Surrogate-model predictions

Within ML-HSE06, Hf-site Y adjacent to the O self-interstitial in ferroelectric orthorhombic HfO2 (remark: shallow levels aren't counted) is found to have a transition level above valence band (+2/+1) of 0.52 eV.
Within ML-predicted HSE06, Si-site F adjacent to C-site P in 4H-SiC (remark: shallow levels aren't counted) is found to have a transition level above valence band (+2/+1) of 1.28 eV.